Within ML-r²SCAN+rVV10 on a learned potential's paths, Sb diffusion via vacancies in B3GaSb4 (P6_3/mmc) (ion charge: -3, path: the easiest) is found to have a migration energy ΔEm of 1.8 eV.
S diffusion via vacancies in bismuth trisulfide (R-3m) (ion charge: -2, path: the easiest) was studied in ML-HSE06 on a learned potential's paths, where its migration energy ΔEm equals 1.0 eV.